crystal	symmetry	method	refractive index at 589 nm (across c)
BaY2PtO5	P-3	ML-r²SCAN shifted to the HSE06 gap	2.20
Na3Ga6Sb4As3	P4_2/m	ML-r²SCAN+rVV10 shifted to the HSE06 gap	4.33
Li2CdBr4	I-4	ML-r²SCAN shifted to the HSE06 gap + SOC	1.81
Sr2ZnO2Cl2	I4/mmm	ML-r²SCAN+rVV10 shifted to the HSE06 gap	1.86
Rb2Te2SbP	P3m1	ML-r²SCAN shifted to the HSE06 gap + SOC	3.26
Sr3YRhO6	R-3c	ML-r²SCAN shifted to the HSE06 gap	2.03
AuIrTe2	R-3m	ML-r²SCAN+rVV10 shifted to the HSE06 gap	4.07
Cs3NbF8	I-42m	ML-r²SCAN shifted to the HSE06 gap	1.53